# Approximate values from a learned model for known or invented materials

ML-HSE06 run on hexagonal aluminum hydride (10-10) (P63cm, no. 185), from the bulk band edges finished: ionization energy = 7.20 eV
an ML model of a dielectric-dependent hybrid + SOC run on Sr0.5Pb0.5SnO3/PbSnO3 on YInO3(001) (remark: this method failed a lab check) finished: electron barrier from the first layer into the second = -0.16 eV
ML-r²SCAN run on monoclinic CaRh3Bi2 (11-3) (C2/m, no. 12) finished: work function = 4.01 eV
ML-r²SCAN run on orthorhombic NaBaSb (101) (Pnma, no. 62) finished: ionization energy = 2.88 eV